Approximate values: calculated results with some random noise added.

Going by approximate HSE06 hybrid DFT, the binding energy (positive if they attract) (S_N(+1) + v_N(+2) → S_N–v_N(+3)) for the Va_N-S_N complex in wurtzite AlN (P6_3mc) should be -1.0 eV.
The approximate HSE06 hybrid DFT functional places the migration barrier (along [0 0 1]) for tungsten interstitial migration in rutile GeO2 (P4_2/mnm, +6 charge state) (remark: r2SCAN's barrier changed by -0.87 eV from the smaller supercell to the larger, so it may not be converged in the cell's size; In r2SCAN a form with the displaced host atom further from the guest, or the host further rearranged, lies up to 0.9 eV below the lowest compact form) at about 1.70 eV.
The approximate r2SCAN+rVV10 result for the work of separation of tetragonal AgYTe2(001) grown on antiperovskite Sr3BiN(100) is 1.03 J/m².
In the case of the silicon–vacancy pair moving on the titanium sublattice in hcp Ti (P6_3/mmc), the solute-vacancy binding energy (positive if they attract) from approximate r2SCAN meta-GGA is 0.06 eV.
For the migration barrier (within the (0 0 1) plane) for phosphorus interstitial migration in hexagonal BN (P6_3/mmc, -1 charge state), the approximate r2SCAN meta-GGA value is about 0.6 eV.
At the approximate dielectric-dependent hybrid+SOC level, the hole barrier from the first layer into the second for PbHf0.25Ti0.75O3/KTa0.25Sb0.75O3 on a (001) PbHf0.25Ti0.75O3 substrate is 1.55 eV.
What does approximate HSE06 hybrid DFT give for the binding energy (positive if they attract) (between neutral defects) of the F_O-F_O complex in α-Al2O3 (R-3c)? 2.13 eV.
Question: For the N_Ge-N_Ge complex in diamond-cubic Ge, what is the binding energy (positive if they attract) (between neutral defects) in approximate HSE06 hybrid DFT? Answer: 1.98 eV.
The value we adopt for the approximate HSE06 hybrid DFT segregation energy (from the interior of GaSb) of aluminum substituted for gallium at the interface of InAs grown on GaSb(001) (1.33×10¹⁴ per cm²) is -0.03 eV.
For monoclinic Ga2O3(100) grown on tetragonal MgF2(100), the conduction offset (film less substrate) at the approximate r2SCAN+rVV10 with HSE06 band edges level of theory is about -2.7 eV.
The short answer is that the approximate r2SCAN+rVV10 with HSE06 band edges valence offset (film less substrate) for rock-salt NaH(100) grown on β-Lu2Si2O7(110) is 1.95 eV.
